Surrogate-model predictions for possibly hypothetical materials

Formula	Symmetry	Functional	Remark	Result
amorphous NiAsSe (atomic ratio Ni:As:Se = 58:14:28)	-	ML-r²SCAN+rVV10	a learned potential made the glass	mass per unit volume 6.76 g/cm^3
ZnPtSr2	R3m	ML-rev-vdW-DF2	-	predicted energy gap 0.00 eV